{"compound": "glassy Ge₂₉.₇Si₃.₇O₆₆.₇", "method": "ML-r²SCAN+rVV10", "remark": "a learned potential made the glass", "ΔE_form [eV per atom]": -1.8}